Estimates, from a fitted model

ML-estimated static relative permittivity
CdZr2O5: 15.9
Al0.6In0.4N: 10.3
R-3m Y2Te3: 17.1
Sr2CoO2F2: 12.0
TaS2F: 31.7
Ga0.05In0.95Sb: 17.1
CsGeSN: 9.0
Cs3Ho(AsO4)2: 10.0
SeF6: 3.59
BaTi0.7Sn0.3O3: 76
SrNb4O11: 54
P4_2/mnm MgSb2S6: 25.3
KH3O2: 6.5
CN3IO6: 5.1
Li2NiF4: 5.9
SrCl2O6: 5.8